Crystal, Space group, System, Method, Remark, Result
In0.375Al0.625As/In0.0625Ga0.9375As on MgS0.3125Te0.6875(001), -, -, ML-HSE06 + spin-orbit coupling, this method failed a lab check, E_v(In₀.₃₇₅Al₀.₆₂₅As) - E_v(In₀.₀₆₂₅Ga₀.₉₃₇₅As) -0.43 eV
Bi₂O₂S(021) on CaMg₂Bi₂(101̄1), -, -, ML-r2SCAN+rVV10 with HSE06 band edges, -, E_v(Bi₂O₂S) - E_v(CaMg₂Bi₂) -2.36 eV
Ti8C3P2N3, P-3m1, -, ML-DFT-r2SCAN, -, electrical resistivity at 300 K 40.2 μΩ cm
"CsGeI₃(112̄0) on LiCl(100), fit 2", -, -, ML-r2SCAN+rVV10 with HSE06 band edges, -, E_v(CsGeI₃) - E_v(LiCl) 2.54 eV
GaZn₂La(001) slab, P4/mmm, -, ML-DFT-r2SCAN, -, E_vac − E_F 3.38 eV
Os(0001) coating on YOF(0001), -, -, ML-r2SCAN+rVV10 with HSE06 band edges, -, φ_Bn 3.43 eV
Al₁₅Cu₈SiO₃₂, C2/m, -, ML-r2SCAN+U, -, G-modulus 92 GPa
Li2Rh2ZnNi2Si, P-4m2, (001) surface, ML-DFT-r2SCAN, -, E_vac − E_F 3.50 eV
"Al(110) on InNbO₄(110), fit 2", -, -, ML-r2SCAN+rVV10, this method failed a lab check, work of separation per unit area 1.73 J m-2
CaSrBN₂F(010) slab, Pnma, -, ML-DFT-r2SCAN, -, E_vac − E_VBM 3.61 eV
PrNbO₄(010) on cubic BN(110), -, -, ML-r2SCAN+rVV10 with HSE06 band edges, 4f levels left out, E_v(PrNbO₄) - E_v(BN) -1.62 eV
amorphous Si30Se54Te16, -, -, ML-r2SCAN+rVV10, a learned potential made the glass, volumetric mass density 3.59 g/cm3